{"compound": "MnCu2Ir2", "space_group": "C2221", "method": "ML-DFT (r2SCAN)", "density of states at the Fermi energy including spin-orbit interaction [per eV per atom]": 0.58}
{"compound": "tetragonal Pt2PdP", "space_group": "P4/mmm, #123", "method": "ML-DFT (r2SCAN)", "solar absorptance of an opaque sample [%]": 44}
{"compound": "orthorhombic La3Y9Mg4Zn4Pd12", "space_group": "Fmmm, #69", "method": "ML-DFT (r2SCAN)", "bare conduction-electron plasma energy E_p [eV]": 2.8}
{"compound": "R-3 CaSnF6(01-12) on Pnma SrHfO3(001)", "method": "ML-r2SCAN+rVV10", "dipole potential step across the interface [eV]": 0.6}
{"compound": "orthorhombic Zr3GeO", "space_group": "Cmcm, #63", "method": "ML-DFT (r2SCAN)", "intensity reflection coefficient at 450 nm [%]": 47}
{"compound": "orthorhombic Hf2Cr3Si4", "space_group": "Cmce, #64", "method": "ML-DFT (r2SCAN)", "g(E_F) [per eV per atom]": 0.47}
{"compound": "monoclinic Cu2MgSbTe2S2", "space_group": "C2, #5", "method": "ML-DFT (r2SCAN)", "electronic polarisability [Å³ per formula unit]": 38}
{"compound": "Rh8H8FNO", "space_group": "R-3m", "method": "ML-r2SCAN+rVV10", "remark": "probably metallic, and in good metals electrons carry most of the heat", "minimum lattice contribution to the thermal conductivity [W/m·K]": 1.3}
{"compound": "LiBiCu2F8", "space_group": "Pnma", "method": "ML-r2SCAN shifted to the HSE06 gap", "lowest photon energy with direct absorption coefficient α_dir ≥ 10 μm⁻¹ [eV]": 5.4}
{"compound": "Si3VF", "space_group": "P21/m", "method": "ML-r2SCAN+rVV10", "volume [Å³ per atom]": 16}
{"compound": "Ho2TiB6", "space_group": "Pbam", "method": "ML-DFT (r2SCAN)", "interband ε_2 at 5 eV": 8.4}
{"compound": "monoclinic Ag7S5", "space_group": "C2/m, #12", "method": "ML-r2SCAN+rVV10", "phonon free energy F_ph(600 K) [meV atom⁻¹]": -210}